Estimates, from a fitted model

Columns: ML-estimated temperature of fusion [K]; ML-estimated total thermal conductivity [W/mK]; ML-estimated Debye temperature Θ_D [K]; ML-estimated linear thermal expansion coefficient [×10⁻⁶ K⁻¹]; ML-estimated volume per atom V₀ [Å³ per atom]
SmNd6RbTe11, 1600 0.70 183 15.0 33.9
Li3NdI6, 800 0.468 150 40.1 33.2
YbAl4, 1300 27.8 349 16.5 20.1
Nb5Ga2.12Si0.88, 2100 15.3 399 8.7 16.53
KB15, 2200 57 1111 8.4 8.49
LaO, 2700 42.8 357 11.1 17.13
Ta5P2, 2500 7.1 316 7.3 15.84
GaCuCd, 710 69 279 20.3 16.45
W4Lu2O11, 2100 4.62 394 6.8 11.92
Mn2LaCs7Br14, 850 0.447 125 33.0 39.4
RbFe2O4, 1400 3.41 329 14.5 14.68
EuRb3Cl6, 980 1.08 153 27.2 34.9
Cd3Ga4SiAg2S12, 1200 0.89 255 7.5 22.2
AgTa, 1800 41.5 266 9.4 17.40
LuFeCl6, 730 1.59 184 20.7 25.9
GdLi2, 740 12.9 207 28.2 25.1
CoNi0.75Zn0.25Pt2, 1500 54 299 13.3 13.35
YSmO3, 2500 2.53 446 9.1 14.46
Pt7Eu8, 1700 9.4 170 15.7 24.8
Ba3HBr6Cl, 840 0.66 153 30.2 31.6
Sr4P2Se, 1700 1.29 263 15.5 29.6
AsF3 (Pnma, no. 62), 300 1.25 191 35.9 16.36